Surrogate-model predictions

{"formula": "P63/mmc V2GaC(0001) on Fd-3m Pd13Te3(111)", "xc": "surrogate r2SCAN+rVV10", "work per unit area to separate the interface into two free surfaces [J/m^2]": 4.01}
{"formula": "P41212 Ti5Si4(001) on Pm-3m AuZn(100)", "xc": "surrogate r2SCAN+rVV10", "work per unit area to separate the interface into two free surfaces [J/m^2]": 3.01}
{"formula": "trigonal SrMg₂As₂(101̄1) on top of tetragonal AcOCl(001)", "xc": "surrogate r2SCAN+rVV10", "work per unit area to separate the interface into two free surfaces [J/m^2]": 0.41}
{"formula": "I4/mmm Pt2Si(100) on F-43m CuI(100)", "xc": "surrogate r2SCAN+rVV10", "remark": "this method failed a lab check: work of separation", "work per unit area to separate the interface into two free surfaces [J/m^2]": 1.08}
{"formula": "cubic RbH(110) on top of cubic CdSe(110)", "xc": "surrogate r2SCAN+rVV10", "work per unit area to separate the interface into two free surfaces [J/m^2]": 1.07}
{"formula": "Au(001)/PbWO₄(101) (scheelite type)", "xc": "surrogate r2SCAN+rVV10", "remark": "this method failed a lab check: a work of adhesion's change between two substrates", "reversible work per unit area to separate the interface into two free surfaces [J/m^2]": 0.54}
{"formula": "orthorhombic Sb₂S₃(100) on top of cubic ScPdSb(110)", "xc": "surrogate r2SCAN+rVV10", "work per unit area to separate the interface into two free surfaces [J/m^2]": 1}
{"formula": "CsCl-type HoRh(111) on top of orthorhombic AgCuS(110)", "xc": "surrogate r2SCAN+rVV10", "remark": "this method failed a lab check: work of separation", "work per unit area to separate the interface into two free surfaces [J/m^2]": 2.76}